Surrogate-model predictions

2H-WS2 (P63/mmc), Ta on W's site next to Ti on W's site by ML-estimated HSE06 (remark: shallow levels aren't counted) -> thermodynamic -1/-2 level above the valence band 0.68 eV